Estimates, from a fitted model

ML-estimated volume per atom [Å³]:
Er5 Si2 (P6₃cm) | 25.1
Cr1 F3 O4 Rb2 S1 | 15.71
CoH₁₈C₁₀N₈O₂ | 9.32
TaH6Ti2Br3O2 (P-1) | 15.22
F4 Fe1 H1 Na2 O3 P1 | 11.66
BaSm2Lu2ZnO8 | 14.19
Ba2 Ga1 S5 Sb1 | 26.9
VPH6O8 | 9.64
F7 Ga1 K2 Zn1 | 13.90
C8H10CdCs2N2 | 13.80
La11 Li12 Ni16 | 19.65
Ce2 Cu1 O1 V2 (C2/m) | 18.01
Cs4Sn3Te14 | 40.3
Ru2H3CAsO3Cl2 | 15.19
Ag1 Fe1 Gd3 I13 | 39.3
Ag2 Se4 Sn1 Sr1 | 26.5